About these data: all values are estimated by a machine-learned model of the named method and are neither calculated nor measured. Some random noise has been added.

For a pair made of interstitial sulfur and an antimony-on-oxygen substitution in α-SnO, the association energy for neutral pair from neutral constituents (positive if bound) expected from surrogate HSE06 is 0.05 eV.
Note on silicon at a site normally held by W and arsenic at a site normally held by W on neighbouring sites in monolayer WSe₂: pair binding strength (energy by which the neutral pair lies below its separate neutral constituents) with surrogate HSE06 is about 0.9 eV.
The predicted binding energy of the complex (neutral defects, energy released on pairing) for a Na–N defect pair (Na_Zr–N_i) in monoclinic zirconium oxide (P21/c), using surrogate HSE06, is about 3.4 eV.
Within surrogate HSE06, the binding energy (positive if they attract) (between neutral defects) for the Cr interstitial adjacent to Li at the Zn position in zincblende zinc sulfide (F-43m, no. 216) comes to 3.98 eV.
In surrogate HSE06, the pair binding energy for neutral pair from neutral constituents (positive = bound) associated with the vacancy–Y complex (V_{Ga}–Y_{Ga}) in gallium phosphide (GaP) is 1.1 eV.
The surrogate HSE06 result for the binding energy (positive if they attract) (between neutral defects) of an Au interstitial adjacent to a N vacancy defect in β-Si₃N₄ (P6₃/m, #176) is about 4.7 eV.
According to surrogate HSE06, the pair binding energy for neutral defects (positive = bound) for the (N(O) + Si(O)) complex in ordered Hf₀.₅Zr₀.₅O₂ (Pc, #7, atomically ordered alloy) equals 1.2 eV.
Going by surrogate HSE06, the pairing energy for neutral pair from neutral constituents (positive means attraction) for the (Nᵢ + Clᵢ) complex in B3 aluminium arsenide should be about 1.4 eV.
Using surrogate HSE06, we find that the binding energy (positive if they attract) (between neutral defects) for the P–Cu complex (P_N–Cu_i) in zinc blende BN is 1.12 eV.
Within the surrogate HSE06 approximation, the pair binding energy (> 0 is attractive) for neutral defects for the (Zrᵢ–Hᵢ) defect complex in C-type Y₂O₃ takes the value 2.1 eV.
